# A fitted model's guesses for materials that may not exist

[ML-r2SCAN+rVV10] amorphous Hf0.5Nb0.33Y0.17Ox (remark: a learned potential made the glass): E = 118 GPa
[ML-r2SCAN] Nb6MoC7(10-11) slab (P-62m): surface energy per unit area = 2.66 J m⁻²
[ML-HSE06] InNb3S6 (C2/m): predicted E_gap = 0.00 eV
[ML-r2SCAN on a learned potential's paths] HfZr7P8Pd8 (R-3), P diffusing interstitially, path: the easiest: migration energy = 1.21 eV
[ML-r2SCAN+rVV10] LaAl2Te2As (Cmcm): predicted E_gap = 0.13 eV
[ML-r2SCAN with HSE06 band edges] Ti3Sn7O20 (Cmmm), F(i), growth conditions giving the lowest defect formation energy (remark: further charges may be stable): formation energy for EF in the middle of the band gap = 2.65 eV
[ML-r2SCAN] TlF5 (P1): effective mass of a hole (m*h) = 8.4 m0
[ML-r2SCAN] nickel(II) bromide (NiBr2) (P42/mnm), neutral V(Br), Br-rich: energy of formation = 3.05 eV
[an ML model of a dielectric-dependent hybrid with spin–orbit coupling] β-Al1.25In0.25Ga0.5O3/β-Al0.75In0.5Ga0.75O3 on β-Al1.25Ga0.75O3(001) (remark: this method failed a lab check): VBO (β-Al1.25In0.25Ga0.5O3 − β-Al0.75In0.5Ga0.75O3) = -0.38 eV
[ML-r2SCAN] Fe5CoSi2 (P-4m2): formation energy per atom = -0.26 eV atom⁻¹
[ML-r2SCAN+U and HSE06] Ba3Zr3Mn3PbO14 (P-1): high-frequency dielectric constant = 4.46
[ML-r2SCAN] film of RuO2 on In2AsP(001): interface energy per unit area = -1.58 J m⁻²
[ML-r2SCAN+rVV10 with HSE06 band edges] MgBr2(0001) (P-3m1)/Nb2O5(111) (C2/c) heterostructure: VBO (MgBr2 − Nb2O5) = 0.29 eV
[ML-HSE06] Ca16Ag4Sb3PtS8 (P1): predicted E_gap = 0.30 eV
[ML-r2SCAN+U] SrLaNiRuO6 (Cm), (010) surface: valence band maximum below the vacuum level = 5.46 eV
[ML-r2SCAN] ClTaS3 (Cmmm): predicted E_gap = 0.09 eV
[ML-r2SCAN] CaGd2Mg2Si3O12 (I41/acd) (remark: without LO-TO splitting): highest phonon wavenumber at q = 0 (without LO–TO splitting) = 982 cm^-1
[ML-r2SCAN+rVV10] Zn(10-10)/GaTe monolayer junction: rigid work of separation = 0.32 J m⁻²
[ML-r2SCAN+rVV10] Ag(001) on CaMoO4(112) (scheelite structure) (remark: this method failed a lab check): work of interfacial separation per unit area = 0.58 J m⁻²
[ML-r2SCAN+rVV10] Mg16Si3SnAs16 (Cmcm): effective mass of a hole (m*h) = 0.75 m0
[ML-r2SCAN] ScMgFe2 (Fm-3m): resistivity ρ at 300 K = 37.1 micro-ohm cm
[ML-r2SCAN with HSE06's shift] amorphous Zr-Si-O-N (cation ratio Zr:Si = 68:32, N/(N+O) = 0.06) (remark: a learned potential made the glass; this method failed a lab check): predicted E_Tauc = 4.62 eV
[ML-r2SCAN+rVV10 with HSE06 band edges] Amm2 La4O4Se3(100) on F-43m InAs(110): VBO (La4O4Se3 − InAs) = -0.85 eV
[ML-PBEsol] Nb18Mo5Rh4W9 (Pm-3m): B0 = 246 GPa
[ML-r2SCAN, quasi-harmonic to first order] Y3RuSb6 (P21/c): mean linear thermal expansion coefficient at room temperature from r2SCAN = 11.2 ×10⁻⁶ K⁻¹
[ML-r2SCAN+U] LaMn3V4O12 (R-3): effective mass of a hole (m*h) = 5.4 m0
[ML-r2SCAN] Pd18RhNi6Te5O18 (P1): modulus of rigidity = 34.9 GPa
[ML-r2SCAN with HSE06's shift] amorphous Ge–Sb–Se (26 at.% Ge, 55 at.% Sb and 19 at.% Se) (remark: a learned potential made the glass; this method failed a lab check): predicted E_Tauc = 0.27 eV
[ML-r2SCAN] Sr6Ca3Sn2O13 (Ima2): electronic contribution to the dielectric constant from r2SCAN = 3.51
[ML-r2SCAN+rVV10] V(110)/sinoite-structured Si2N2O(110) interface (remark: this method failed a lab check): work of interfacial separation per unit area = 2.94 J m⁻²
[ML-r2SCAN on a learned potential's paths] Sr2IrPd3Sn4 (P-4m2), Sr migration by the vacancy mechanism, path: the easiest: migration energy = 2.55 eV
[ML-r2SCAN] interface between Sb3Ta and a-ZrO2, interfacial oxygen 4.5 nm⁻² (remark: a learned potential made the glass): unrelaxed work of adhesion = 2.15 J m⁻²